# A fitted model's guesses for materials that may not exist (not first-principles results)

ML-r2SCAN+rVV10 predicts that amorphous Si57Sb13Se30 (remark: a learned potential made the glass) has an average CN of 3.3.